Estimates from a network trained on simulations for possibly hypothetical materials (not simulated directly)

We ran ML-DD-RSH-CAM on an oxygen vacancy defect (Vac_O) in iron(III) tantalate (FeTaO4) in P6522, #179 (remark: further charges may be stable) and found that its (0/+1) level relative to the valence band maximum is 3.88 eV.

We ran ML-r2SCAN+U and HSE06 on Ba7SrMg4F24 in P-1 and found that its static εr is 11.0.

We ran ML-HSE06 with spin–orbit coupling on In0.6875Al0.0625Ga0.25As/In0.625Al0.375As0.75P0.25 on InP(001) (remark: this method failed a lab check) and found that its conduction band offset Ec(In0.625Al0.375As0.75P0.25) − Ec(In0.6875Al0.0625Ga0.25As) is 0.49 eV.

We ran ML-r2SCAN meta-GGA on a (102) slab of Co3Ti in P4/mmm, #123 and found that its E_ads of H2O (r2SCAN) is -0.88 eV.

When SrCaHfO4 in Cmcm, #63 is calculated with ML-HSE06 hybrid DFT, the predicted energy gap is 5.16 eV.

We ran ML-r2SCAN meta-GGA on Pt2Sn3/F-terminated diamond(111) and found that its specific interface energy γi is -4.88 J/m^2.

When As on Si's site in MgSiAs2 in Pmc21 (in the growth that favours it most) is calculated with ML-r2SCAN+rVV10 with HSE06 band edges (remark: further charges may be stable), the formation energy (EF = Eg/2) is 1.03 eV.

When Ir11Zn6B5 in Pmm2, #25 is calculated with ML-r2SCAN meta-GGA, the plasma frequency is 4.64 eV.

We ran ML-r2SCAN meta-GGA on LaRh4Pt in I4/mmm, #139 and found that its plasma frequency is 4.42 eV.

We ran ML-r2SCAN+rVV10 on Ba3Zn2GeSb6Te16 in P-3m1 and found that its predicted energy gap is 0.48 eV.

We ran ML-r2SCAN meta-GGA on a neutral yttrium vacancy defect (Vac_Y) in Y4InFeCoGe6 in Pm, #6 (under yttrium-rich conditions) and found that its energy of formation is 3.28 eV.

When an oxygen vacancy defect (Vac_O) in Ga2Ti4O11 in C2/c, #15 is calculated with ML-DD-RSH-CAM (remark: further charges may be stable), the (0/+1) level relative to the valence band maximum is 4.64 eV.

When Ga6In2Al in P-62m is calculated with ML-r2SCAN meta-GGA, the shear modulus G is 8.3 GPa.

We ran ML-r2SCAN meta-GGA on Ag and Sc on each other's sites in GdScAg in P-62m, #189 (charge: 0) and found that its formation energy of a close antisite pair is 1.13 eV.

We ran ML-r2SCAN meta-GGA on Co91P9 glass (at.%) (remark: a learned potential made the glass) and found that its formation energy per atom is 0.02 eV/atom.

We ran ML-r2SCAN+rVV10 with HSE06 band edges on C2/c LiTa3O8(010) on Pmc21 ScAlN2(100) [wurtzite (11-20)] and found that its valence band offset Ev(LiTa3O8) − Ev(ScAlN2) is -2.21 eV.